Properties predicted by machine learning for known or invented materials (not calculations)

* La12TlSi3N8 (C2/m), (1 1 2) facet: ML-r²SCAN WF 2.45 eV
* orthorhombic MgSiN2 (010)/trigonal CuScS2 (11-20) interface: ML-r2SCAN+rVV10 with HSE06 band edges hole barrier from MgSiN2 into CuScS2 -1.75 eV
* Zn (10-10)/1L-SnS contact: ML-r2SCAN+rVV10 energy per unit area to separate the interface into unrelaxed slabs 0.52 J m⁻²
* amorphous La24.2Al9.9Si3.6Sr2O60.3: ML-r²SCAN (remark: a learned potential made the glass) formation energy E_f -3.44 eV per atom